| Compound | Space group | System | Functional | Result |
|---|---|---|---|---|
| ordered NiGa₀.₂₅Al₀.₇₅ | P6/mmm | (112̄2) surface | ML-RPBE | adsorption energy of H by RPBE -0.4 eV |
| Fe₄Ni₇Cu | P1̄ | (001) surface | ML-RPBE | adsorption energy of Cl by RPBE -1.1 eV |
| Gd₃O₄ | Pnma | (011) surface | an ML model of the study of adsorption in HSE06 (starting from r2SCAN's structures) | adsorption energy of OH by HSE06 -2.4 eV |
| MgZnBiTe | R3 | (112̄3) surface | ML-RPBE | adsorption energy of H by RPBE 0.3 eV |
| SWO₄ | Cmmm | (010) surface | ML-RPBE | adsorption energy of OH by RPBE 0.6 eV |
| LaFeSb₂ | Pmma | (311) surface | an ML model of the study of adsorption in HSE06+D4 (starting from r2SCAN+rVV10's structures) | adsorption energy of CO by HSE06+D4 -1.5 eV |
| LaGaZn | Pnma | (112) surface | ML-RPBE | adsorption energy of H by RPBE -0.5 eV |
| Cu₃Zn₂Ga | Cmmm | (010) surface | ML-RPBE | adsorption energy of CO by RPBE -0.3 eV |
| CoNiPd2 | P4/mmm | (102) surface | an ML model of the study of adsorption in HSE06+D4 (starting from r2SCAN's structures) | adsorption energy of H by HSE06+D4 -0.7 eV |
| Zr₂NiSi | C2/m | (512̄) surface | ML-BEEF-vdW, on RPBE's structures | adsorption energy of S by BEEF-vdW -3.1 eV |
| Hf2Al5Ge | P-4m2 | (112) surface | ML-RPBE | adsorption energy of N by RPBE -1.4 eV |
| Ni2Ag3PdRh6 | P4/mbm | (310) surface | ML-RPBE | adsorption energy of N by RPBE -0.2 eV |
| Ni₂LuGa | Fm3̄m | (110) surface | an ML model of the study of adsorption in HSE06+D4 (starting from r2SCAN's structures) | adsorption energy of O by HSE06+D4 -1.7 eV |
| Y₂FeMoO₆ | P2₁/c | (102) surface | ML-r2SCAN meta-GGA | adsorption energy of CO by r2SCAN -1.4 eV |
| Sn₂MoO₅ | C2/m | (110) surface | an ML model of the study of adsorption in HSE06+D4 (starting from r2SCAN's structures) | adsorption energy of OH by HSE06+D4 1.3 eV |
| CaMnW₃O₈ | R3̄m | (0001) surface | an ML model of the study of adsorption in HSE06 (starting from r2SCAN's structures) | adsorption energy of H by HSE06 0.3 eV |